# Values estimated by a neural network for materials that may not exist (not first-principles results)

amorphous germanium-arsenic-tellurium-selenium (37 at.% Ge, 7 at.% As, 28 at.% Te and 28 at.% Se)
functional: ML-r2SCAN with HSE06's shift
remark: a learned potential made the glass; this method failed a lab check
estimated Tauc bandgap Eg: 0.74 eV

a-Ti24.7Mg6.2B4.6Al3.1O49.7N11.7
functional: ML-r2SCAN with HSE06's shift
remark: a learned potential made the glass; this method failed a lab check
estimated Tauc bandgap Eg: 3.55 eV

amorphous Sn30As14Ga35Te21
functional: ML-r2SCAN with HSE06's shift
remark: a learned potential made the glass; this method failed a lab check
estimated Tauc bandgap Eg: 0.34 eV

a-Si-Y-B-O-N (cation ratio Si:Y:B = 51:37:12, N/(N+O) = 0.05)
functional: ML-r2SCAN with HSE06's shift
remark: a learned potential made the glass; this method failed a lab check
estimated Tauc bandgap Eg: 5.93 eV

a-Te28.8Bi5.5O65.8
functional: ML-r2SCAN with HSE06's shift
remark: a learned potential made the glass; this method failed a lab check
estimated Tauc bandgap Eg: 3.57 eV

a-Hf21.5Al19.9O29.9N28.7
functional: ML-r2SCAN with HSE06's shift
remark: a learned potential made the glass; this method failed a lab check
estimated Tauc bandgap Eg: 3.64 eV

amorphous Hf52Sn33B15 oxide
functional: ML-r2SCAN with HSE06's shift
remark: a learned potential made the glass; this method failed a lab check
estimated Tauc bandgap Eg: 4.14 eV

a-Te25.8Li15.1O59.1
functional: ML-r2SCAN with HSE06's shift
remark: a learned potential made the glass; this method failed a lab check
estimated Tauc bandgap Eg: 3.74 eV

a-Al21.3B20.5O49.5N8.7
functional: ML-r2SCAN with HSE06's shift
remark: a learned potential made the glass; this method failed a lab check
estimated Tauc bandgap Eg: 5.79 eV

amorphous Sn43Ge8Te49
functional: ML-r2SCAN with HSE06's shift
remark: a learned potential made the glass; this method failed a lab check
estimated Tauc bandgap Eg: 0.40 eV

amorphous Ni43La21Nb21Zn15 oxide
functional: ML-r2SCAN with HSE06's shift
remark: a learned potential made the glass; this method failed a lab check
estimated Tauc bandgap Eg: 4.22 eV

a-Hf33.1La4.5O41.2N21.2
functional: ML-r2SCAN with HSE06's shift
remark: a learned potential made the glass; this method failed a lab check
estimated Tauc bandgap Eg: 3.54 eV